Rough figures, taken from calculations and perturbed at random

polar orthorhombic HfO2, substitutional C on the O sublattice
functional: approximate HSE06
remark: the host may rearrange around C_O(+4)
location of ε(+4/+3) above the valence band edge: 2.48 eV